{"compound": "Pt4PdCo3", "space_group": "No. 65", "method": "ML-r2SCAN", "C12 [GPa]": 175}
{"compound": "InAl2AcN4", "space_group": "No. 2", "method": "ML-r2SCAN", "optical reflectivity at photon energies below Eg": 0.172}